Predictions of a model fitted to DFT for materials that may not exist (not simulated directly)

crystal  symmetry  method  density of states at the Fermi level [per eV per atom]
Ga7AgSr2  P-4m2  ML-r²SCAN  0.271
TaSnTe2  P6_3/mmc  ML-r2SCAN+rVV10  0.424
Ag2Zr5Sb  I4/mcm  ML-r²SCAN  0.93
Cr4Ti8ZnLi4N17  I4/m  ML-r²SCAN  0.167